Machine-learning estimates, not calculations

estimated r²SCAN+rVV10 run on MnP-type iridium monosilicide (011)/nickel(001) interface (remark: this method has passed no lab check, and failed one on pairs that react) finished: work of separation = 3.76 J/m²
estimated r²SCAN+rVV10 run on β-Ta2N(10-10)/tetragonal zinc fluoride (110) interface (remark: this method failed a lab check: work of separation) finished: work of separation = 1.95 J/m²